Estimates from a network trained on simulations (not calculations)

ML-DFT (r2SCAN) run on Cu2CCoS4 (R-3m) finished: widest phonon gap = 548 cm-1
ML-DFT (r2SCAN) run on monoclinic BaLaBS4 (P21/m, #11) finished: longitudinal sound speed = 4.30 km/s